Rough figures, taken from calculations and perturbed at random

Compound; Symmetry; Case; Method; Remark; Result
alpha-Al2O3; R-3c; complex of Hf at an Al site and substitutional Zr on the Al sublattice; approximate HSE06; -; pair binding energy at total charge +2 -0.04 eV
hafnon, HfSiO4; -; complex of nitrogen replacing an oxygen atom and a vacancy on the oxygen site; approximate HSE06; "the host may rearrange around N_O–v_O(+7); N_O–v_O(+7) may not be converged; N_O(+5) may not be converged; the host may rearrange around N_O(+5)"; binding energy of the +7 complex -1.69 eV